ML estimates for materials that may not exist.

N-terminated diamond(110) covered by TiZn3 / ML-r²SCAN / interfacial energy per unit area (γ_int): 4.57 J m⁻²
Sc30Co3Te10Rh2 (Pm-3m, #221) / ML-LDA / B0: 86 GPa
InP(110) with a CuRhO2(10-14) overlayer / ML-r2SCAN+rVV10 with HSE06 band edges / barrier height for holes going from CuRhO2 to InP: -0.19 eV
BAs (F-43m, #216), B vacancy, at the chemical potential limit most favorable to the defect / ML-r2SCAN with HSE06 band edges (remark: further charges may be stable) / defect formation energy at mid-gap: 2.60 eV
Cd4GaI3 (P2/c) / ML-HSE06 / estimated band gap: 0.82 eV
Sc4TeS5 (C2/m) / ML-r2SCAN+rVV10 / B0: 48.6 GPa
C28H26N4O8 (P-1, #2) / ML-r²SCAN / electronic contribution to the dielectric constant from r2SCAN: 3.03
CuV2GaO6 (P21/c) / ML-r2SCAN+U / ΔEf: -2.05 eV atom⁻¹
Hf3InCl4Bi (Cm, #8) / ML-r²SCAN / ΔEf: -1.23 eV atom⁻¹
Bi3Pd/HfSiO4 / ML-r²SCAN (remark: a learned potential made the glass) / work of separation with slabs frozen at the interface geometry: 0.10 J m⁻²
MgSO4·H2O (C2/c, #15), Al on the Mg site / ML-HSE06 (remark: further charges may be stable) / E(−/0) - E_VBM: 6.11 eV
RhSi on H-terminated diamond(110) / ML-r²SCAN / interfacial energy per unit area (γ_int): 0.80 J m⁻²